Crystal, Space group, Method, Remark, Result
junction between PbTiO3 and K0.5Na0.5Ta0.25Nb0.75O3 on a (001) CaZrO3 substrate, -, an ML model of a dielectric-dependent hybrid + SOC, this method failed a lab check, VBO (PbTiO3 relative to K0.5Na0.5Ta0.25Nb0.75O3) 1.01 eV
Sr3Fe2O5, "Cmmm, no. 65", ML-HSE06, -, ε_inf 4.40
KLaAg2Sb2, "P-3m1, no. 164", ML-r2SCAN+rVV10, -, effective mass (holes) 0.197 m_e
HoGeSi, Cmcm, ML-r2SCAN, -, bulk modulus B_0 84 GPa